Approximate values from a learned model (not simulated directly).

ML-r2SCAN+rVV10 run on melt-quenched amorphous antimony-tellurium (61 at.% Sb and 39 at.% Te) (remark: a learned potential made the glass) finished: volumetric mass density = 6.03 g cm⁻³